These calculated values have been blurred a little, so none is exact

| compound | system | method | remark | binding energy with pair and constituents neutral [eV] |
|---|---|---|---|---|
| monoclinic HfO2 | C_O-Sr_Hf pair | approximate HSE06 | the host may rearrange around Sr_Hf(0) | 4.58 |